## AgZn2AlTe4 [I-4, no. 82], temperature: 300
ML-r2SCAN results
average lattice thermal conductivity κL at 300 K without isotope scattering (Boltzmann transport equation, r2SCAN): 4.3 W/(m·K)

## CaZn2Ge2 [I4/mmm, no. 139]
ML-r2SCAN results
ħω_p: 4.43 eV

## AgNbO3/PbTi0.5Ge0.5O3 heterostructure, pseudomorphic on Sr0.5Ca0.5TiO3(001)
an ML model of a dielectric-dependent hybrid + SOC results
remark: this method failed a lab check
valence-band offset (first layer minus the second layer): -0.06 eV

## ScCoGa4 [Cmcm, no. 63], (010) facet
ML-r2SCAN results
vacuum work function: 4.42 eV